Within ML-DFT (r2SCAN), Al5Zr4Ti (space group #123) is found to have an elastic constant C12 of 66 GPa.
Sr5Ca5Nb3Sb2O20 (space group I4mm) was studied in ML-r2SCAN+U, where its elastic constant C12 equals 60 GPa.
Within ML-DFT (r2SCAN), Zn3Cu2Rh (space group #65) is found to have an elastic constant C12 of 99 GPa.
Hf2SrGe2 (space group #139) was studied in ML-DFT (r2SCAN), where its elastic constant C12 equals 53 GPa.
Within ML-DFT (r2SCAN), NbHf2YC4 (space group #10) is found to have an elastic constant C12 of 108 GPa.
Within ML-DFT (r2SCAN), PdIr7Zn4Hf4 (space group #107) is found to have an elastic constant C12 of 149 GPa.
Mo2Hf3YC4 (space group #136) was studied in ML-DFT (r2SCAN), where its elastic constant C12 equals 125 GPa.
Within ML-DFT (r2SCAN), SnRu2La2 (space group #127) is found to have an elastic constant C12 of 77 GPa.
Zr4Rb12Se7O21F28 (space group #62) was studied in ML-DFT (r2SCAN), where its elastic constant C12 equals 15 GPa.
Within ML-DFT (r2SCAN), In2Ba3Eu2 (space group #12) is found to have an elastic constant C12 of 14 GPa.
Within ML-DFT (r2SCAN), BaNi2As2 (space group I4/mmm) is found to have an elastic constant C12 of 25 GPa.
LaN2Ni6 (space group P6/mmm) was studied in ML-DFT (r2SCAN), where its elastic constant C12 equals 144 GPa.
AlMnLa2O6 (space group #123) was studied in ML-r2SCAN+U, where its elastic constant C12 equals 122 GPa.
Within ML-r2SCAN+rVV10, Y3CdTe2 (space group P4/nmm) is found to have an elastic constant C12 of 51 GPa.
Within ML-DFT (r2SCAN), InNiEu (space group #187) is found to have an elastic constant C12 of 57 GPa.
EuGe2O2N2 (space group #72) was studied in ML-DFT (r2SCAN), where its elastic constant C12 equals 67 GPa.